Estimates from a network trained on simulations for materials that may not exist.

Within ML-hybrid DFT (HSE06), a selenium-on-arsenic antisite (Se_As) in tetragonal AsInSe4 (space group I-4) (remark: further charges may be stable) is found to have a (-/0) charge transition level above the VBM of 1.09 eV.